Estimates, from a fitted model

For each compound: ML-estimated band gap [eV]; ML-estimated bulk modulus [GPa]; ML-estimated volume per atom V₀ [Å³]
Tl0.8In0.87Sn0.13Se2 | 1.76 24.4 28.5
As0.9Bi0.1SBr | 2.16 16.9 26.1
NaCdP | 1.07 46.3 21.6
GaSbHfO6 | 4.40 215 11.22
Mg0.77Co2.23O4 | 1.75 203 9.58
KMgZrO3 (Cmcm) | 4.87 102 13.53
PbFe2O4 | 2.11 72 14.20
Ba2Ga2Se5 | 2.42 37.7 28.9
SSb2 | 0.79 38.7 26.7
antimony nitride (SbN) | 1.38 51 16.86
SbSe3 | 1.31 19.6 27.6
InAs0.98Bi0.02 | 0.34 59 28.0
KEr0.92Ho0.08S2 | 3.91 48.4 25.3
Al0.23B0.77P | 2.08 144 13.52
Cu0.5GePb1.75Se3S | 1.13 35.5 25.5
RbMg12GaSe12S2 | 3.20 45.0 24.7